Machine-learning estimates, not calculations

a tetragonal Ba3SiO5(112)/SiC(110) [F-43m] junction was studied in ML-predicted r²SCAN+rVV10, where its work per unit area to separate the interface into two free surfaces equals 0.89 J/m^2. P-62m TaN(11-20) on P42/mnm FeF2(101) was studied in ML-predicted r²SCAN+rVV10 (remark: this method failed a lab check: work of separation), where its work per unit area to separate the interface into two free surfaces equals 1.6 J/m^2.